Machine-learning estimates, not calculations

At the surrogate HSE06 hybrid DFT level, Cu on Ge's site next to interstitial Cl in rutile GeO2 (P42/mnm) shows a binding energy (positive if they attract) (Cu_Ge(-1) + Cl_i(+1) → Cu_Ge–Cl_i(0)) of 1.94 eV.